Machine-learning estimates, not calculations

| formula | theory | remark | work of separation [J/m²] |
|---|---|---|---|
| AgMg(110)/PdSi(111) (MnP structure) | surrogate r2SCAN+rVV10 | this method has passed no lab check, and failed one on pairs that react | 2.18 |